Machine-learning estimates, not calculations

{"compound": "RuAl(110) on NiSi(111) (MnP structure)", "method": "ML-estimated r2SCAN+rVV10", "remark": "this method has passed no lab check, and failed one on pairs that react", "work of separation [J/m2]": 4.23}
{"compound": "cubic Pb(111)/orthorhombic YGe3(001) interface", "method": "ML-estimated r2SCAN+rVV10", "work of separation [J/m2]": 1.15}
{"compound": "Fm-3m TiN(100) on P63/mmc Cd(0001)", "method": "ML-estimated r2SCAN+rVV10", "work of separation [J/m2]": 0.86}
{"compound": "cubic LaZn(111)/cubic Ag(111) interface", "method": "ML-estimated r2SCAN+rVV10", "work of separation [J/m2]": 1.98}
{"compound": "Pnma SrNbO3(010) on Pnma CaZrO3(010)", "method": "ML-estimated r2SCAN+rVV10", "remark": "this method failed a lab check: work of separation", "work of separation [J/m2]": 2.74}
{"compound": "tetragonal Mo5Si3(100)/tetragonal NbTe4(100) interface", "method": "ML-estimated r2SCAN+rVV10", "work of separation [J/m2]": 2}
{"compound": "hexagonal Ho(0001)/tetragonal Mo5Si3(101) interface", "method": "ML-estimated r2SCAN+rVV10", "work of separation [J/m2]": 3.61}
{"compound": "hexagonal Ti(0001)/tetragonal KrF2(101) interface", "method": "ML-estimated r2SCAN+rVV10", "remark": "this method failed a lab check: work of separation", "work of separation [J/m2]": 10.24}